Machine-learning estimates, not calculations

surrogate HSE predicts that a complex of the Cu interstitial and an Al dopant on a Hf site (Cuᵢ–Al_Hf) in monoclinic hafnium dioxide has an E_b for Al_Hf⁻ + Cuᵢ⁺ → (Al_Hf–Cuᵢ)⁰ (positive if bound) of 1.07 eV.
estimated HSE gives a complex of a Si-on-C antisite defect and a Ni dopant on a Si site (SiC–NiSi) in 4H-carborundum an E_b for Ni_Si⁻ + Si_C⁰ → (Ni_Si–Si_C)⁻ (positive if bound) of 0.86 eV.
ML-HSE predicts that a complex of a Re dopant on a Mo site and a B dopant on a Mo site (ReMo–BMo) in molybdenite (molybdenum(IV) sulfide) in P6₃/mmc has an E_b for neutral pair from neutral constituents (positive if bound) of 1.26 eV.
estimated HSE gives Mo on In's site next to W on In's site in bixbyite In2O3 in Ia-3 an E_b for Mo_In²⁺ + W_In³⁺ → (Mo_In–W_In)⁵⁺ (positive if bound) of -1.87 eV.
estimated HSE predicts that a complex of the Be interstitial and an Y dopant on a Ti site (Beᵢ–Y_Ti) in rutile (titania) has an E_b for E_F at midgap (positive if bound) of 0.09 eV.
ML-predicted HSE predicts that a complex of an Y dopant on an Al site and a Mn dopant on an Al site (YAl–MnAl) in 2H-aluminium nitride (remark: shallow levels aren't counted) has a transition level ε(+/2+) measured from the VBM of 0.66 eV.
ML-predicted r²SCAN gives interstitial Nb diffusion in boron nitride (BN) in P6₃/mmc (hexagonal, 1+ charge state) a migration barrier of 0.42 eV.
surrogate HSE gives a complex of the Mn interstitial and a Ge dopant on a Zn site (Mnᵢ–Ge_Zn) in indium gallium zinc oxide (InGaZnO₄) in P2/m (ordered alloy structure) (remark: shallow levels aren't counted) a transition level ε(3+/4+) measured from the VBM of 1.48 eV.
ML-predicted HSE gives interstitial Ga diffusion in aluminium oxide (Al₂O₃) in C2/m (θ-phase, 1- charge state) a migration barrier of 0.46 eV.
ML-predicted r²SCAN predicts that Ta migration by the interstitial mechanism in ZnS in F-43m (zinc-blende, charge +1) has a migration barrier of 1.2 eV.
ML-estimated HSE gives a complex of a Sr dopant on a Zr site and a Re dopant on a Zr site (SrZr–ReZr) in monoclinic zirconium oxide in P2₁/c an E_b for Re_Zr⁻ + Sr_Zr²⁻ → (Re_Zr–Sr_Zr)³⁻ (positive if bound) of -0.14 eV.
surrogate HSE predicts that P on Ga's site next to Sb on Ga's site in beta-Ga2O3 in C2/m has an E_b for P_Ga²⁺ + Sb_Ga²⁺ → (P_Ga–Sb_Ga)⁴⁺ (positive if bound) of -1.17 eV.
ML-HSE gives a complex of the Mn interstitial and a substitutional Pd atom (Mnᵢ–Pd_Si) in diamond cubic elemental silicon (remark: shallow levels aren't counted) a transition level ε(-/0) measured from the VBM of 0.99 eV.
ML-HSE gives Ca on Ga's site next to P on Ga's site in wurtzite GaN in P63mc an E_b for E_F at midgap (positive if bound) of 1.31 eV.
estimated r²SCAN gives interstitial N diffusion in gallium(III) phosphide (GaP) in F4̄3m (zinc-blende, 1- charge state) a migration barrier of 1.46 eV.
estimated HSE predicts that a complex of a Hf dopant on a La site and a Ca dopant on a La site (HfLa–CaLa) in A-lanthanum(III) oxide (remark: shallow levels aren't counted) has a transition level ε(0/+) measured from the VBM of 0.65 eV.
ML-estimated HSE predicts that a complex of the Fe interstitial and interstitial C (Feᵢ–Cᵢ) in carbon (C) in Fd3̄m (remark: shallow levels aren't counted) has a transition level ε(+/2+) measured down from the CBM of 5.09 eV.
estimated HSE gives a complex of a missing P atom and a Ti dopant on an In site (VP–TiIn) in zincblende indium(III) phosphide (remark: shallow levels aren't counted) a transition level ε(-/0) measured from the VBM of 1.16 eV.
estimated HSE gives As on Zr's site next to P on O's site in HfZrO4 in Pc (an ordered alloy) an E_b for E_F at the CBM (positive if bound) of 0.43 eV.
ML-estimated HSE predicts that a complex of a N dopant on an O site and a Fe dopant on a Zn site (NO–FeZn) in wurtzite zinc(II) oxide in P6₃mc has an E_b for Fe_Zn⁺ + N_O²⁺ → (Fe_Zn–N_O)³⁺ (positive if bound) of 0.19 eV.
ML-estimated HSE gives migration of the In_Zn–v_Zn pair in zinc(II) selenide (ZnSe) in F4̄3m (zinc-blende, 1- charge state) a migration barrier of 1.57 eV.
ML-HSE gives a complex of a S dopant on a F site and an O dopant on a F site (SF–OF) in alpha-calcium difluoride (remark: shallow levels aren't counted) a transition level ε(+/2+) measured from the VBM of 3.07 eV.
estimated HSE predicts that a complex of a Sn dopant on an In site and a Mg dopant on an In site (SnIn–MgIn) in CuAu-I ordered InGaAs₂ in P4̄m2 (ordered alloy structure) has an E_b for Mg_In⁻ + Sn_In⁺ → (Mg_In–Sn_In)⁰ (positive if bound) of 0.24 eV.
estimated r²SCAN predicts that interstitial Pt diffusion in zirconium orthosilicate (ZrSiO₄) in I4₁/amd (zircon-type, neutral charge state) has a migration barrier of 0.58 eV.
ML-estimated HSE predicts that a complex of a Zr dopant on a Si site and a Sr dopant on a Si site (ZrSi–SrSi) in alpha-quartz silicon dioxide in P3₂21 (remark: shallow levels aren't counted) has a transition level ε(+/2+) measured from the VBM of 0.54 eV.
ML-predicted HSE predicts that a complex of the Ni interstitial and a C dopant on an O site (Niᵢ–C_O) in wurtzite beryllia (remark: shallow levels aren't counted) has a transition level ε(4+/5+) measured from the VBM of 0.27 eV.